Learned estimates of DFT results for possibly hypothetical materials (not calculations)

We ran ML-DFT-r2SCAN on the YZrTaAl (100) surface in Amm2, No. 38 and found that its surface energy σ is 1.42 J m-2.
We ran ML-DFT-r2SCAN on Mg3Ta on amorphous ZrO2 (remark: a learned potential made the glass) and found that its W_sep (unrelaxed) is 2.01 J m-2.